Surrogate-model predictions (not calculations):

ML-r²SCAN run on Pt2Co2Rh3B4 (#69) finished: elastic constant (C11) = 381 GPa
ML-r²SCAN run on YRhZn (Pnma) finished: elastic constant (C11) = 144 GPa
ML-r2SCAN+rVV10 run on Zr2Au3Al5 (#36) finished: elastic constant (C11) = 217 GPa
ML-r²SCAN run on Ti6NbAl5InCo (#25) finished: elastic constant (C11) = 214 GPa
ML-r2SCAN+rVV10 run on CsYZnSe3 (#63) finished: elastic constant (C11) = 74 GPa
ML-r²SCAN run on Tm5Zr3Ni4Sn3Ru2 (#47) finished: elastic constant (C11) = 177 GPa
ML-r²SCAN run on SrTbAu2Ga4 (#38) finished: elastic constant (C11) = 135 GPa
ML-r²SCAN run on Mn2AsPW2 (#62) finished: elastic constant (C11) = 257 GPa
ML-r²SCAN run on Ba3YB24 (#123) finished: elastic constant (C11) = 436 GPa
ML-r²SCAN run on Hf3Au2Ir (#123) finished: elastic constant (C11) = 214 GPa
ML-r²SCAN run on Ba2InGa4Ca3 (P-4m2) finished: elastic constant (C11) = 59 GPa
ML-r2SCAN+U run on W3Re2O16 (#5) finished: elastic constant (C11) = 97 GPa
ML-r²SCAN run on Mo3IrC2 (#115) finished: elastic constant (C11) = 576 GPa
ML-r²SCAN run on ReRhTeO6 (P-31c) finished: elastic constant (C11) = 300 GPa
ML-r2SCAN+rVV10 and r2SCAN run on BaAg2GeSe2S2 (C2) finished: elastic constant (C11) = 72 GPa
ML-r²SCAN run on Cu29O16 (#166) finished: elastic constant (C11) = 107 GPa
ML-r²SCAN run on H8C4N2ClO2 (#146) finished: elastic constant (C11) = 28 GPa
ML-r2SCAN+rVV10 run on Ba2Sr3Br8 (#12) finished: elastic constant (C11) = 26 GPa
ML-r²SCAN run on AgScTiSe4 (#74) finished: elastic constant (C11) = 103 GPa
ML-r²SCAN run on Nd2Gd4Pb3O12 (#40) finished: elastic constant (C11) = 169 GPa
ML-r²SCAN run on Sc2Co3Al (P63/mmc) finished: elastic constant (C11) = 201 GPa
ML-r²SCAN run on Ca5Ir4Ag (#123) finished: elastic constant (C11) = 124 GPa
ML-r²SCAN run on Mn10Be2Ge11Rh (P21/m) finished: elastic constant (C11) = 178 GPa
ML-r2SCAN+rVV10 run on LaYAsSe (P21/m) finished: elastic constant (C11) = 137 GPa